ML-r2SCAN+rVV10 predicts that Sr2H34C21N4O11 in P-1 has a bulk over shear modulus of 2.27.
ML-r2SCAN+rVV10 shifted to the HSE06 gap gives Cu3SbBr2Cl6 in C2/m a birefringence at 589 nm of 0.74.
ML-r²SCAN predicts that RuYLa2 in Pnma has a daylight through a 10 nm film of 21.7 %.
ML-HSE06 gives Mo14TiSr8O45(001) surface in Cmcm (from the bulk band edges) an electron affinity of 3.47 eV.
ML-PBEsol gives AlLi2Zr3N in Fd-3m a Young's modulus of 165 GPa.
ML-r2SCAN+SOC gives Ca2GaAlS5 in Ima2 a valence spin splitting of 0.01 meV.
ML-r2SCAN+rVV10 predicts that Ra4GeSiSe8 in Pmc21 has a mean phonon frequency of 131 cm-1.
ML-r2SCAN+SOC predicts that Tb5O4F7 in C2 (remark: 4f levels left out) has a r2SCAN gap with the coupling of 5.75 eV.
ML-r²SCAN predicts that Ba2SrSnGe3 in Cmcm has a reflectance (550 nm) of 42.1 %.
ML-r²SCAN predicts that Ga2CuF8 in C2/m has a Poisson ratio of 0.318.
ML-r²SCAN predicts that Ag2BF6 in Pmc21 has an elastic constant (C66) of 6.0 GPa.
ML-r²SCAN gives Bi2Ga5Dy in Immm a least unscreened plasma energy over polarisations of 4.53 eV.
ML-r2SCAN shifted to the HSE06 gap gives MgSc3Ag4AsPb3S12 in R-3m a birefringence at 589 nm of 0.214.
ML-r²SCAN predicts that La11Ga4In9 in Cmmm has a resistivity times mean free path along worst axis of 85 ×10⁻¹⁶ Ω m².
ML-r²SCAN gives Pt3Mg2O8 in C2/m a mean sound speed of 2.71 km/s.
ML-r²SCAN predicts that Sr3Y4Hf2Rh3 in P-3 has a highest plasma frequency of 2.17 eV.
ML-r2SCAN+rVV10 predicts that SnCuSm3S7 in P63 has an elastic constant (C11) of 116 GPa.
ML-r2SCAN shifted to the HSE06 gap gives La3Gd2Tl3Te3Pd2O23 in Cm an onset of direct absorption at 10 per μm of 4.00 eV.
ML-r²SCAN predicts that Pt3V3Pr2La4C3 in Pmm2 has a universal anisotropy index of 0.51.
ML-r2SCAN+U shifted to the HSE06 gap predicts that AgCaOF4 in Pca21 has a Abbe number of 5.19.
ML-r2SCAN+SOC predicts that SrMnBr4 in C2/m has a r2SCAN gap with the coupling of 3.69 eV.
ML-r²SCAN gives Al2Pt2Ca7 in Imm2 an interband ε2 (5 eV) of 4.32.
ML-r2SCAN shifted to the HSE06 gap predicts that BeSr2Si2O7 in P-421m has an onset of direct absorption at 10 per μm of 8.13 eV.
ML-HSE06, of the electrons alone, at long wavelengths predicts that lithium niobate (LiNbO3) in R3c has a refractive index of 2.14.